Compound & Functional & Specific interfacial energy [J m⁻²] \\
\hline
Ta on BeTe(110) & ML-r2SCAN meta-GGA & 0.92 \\
Ti4P3/AlN(0001) interface & ML-r2SCAN meta-GGA & 2.20 \\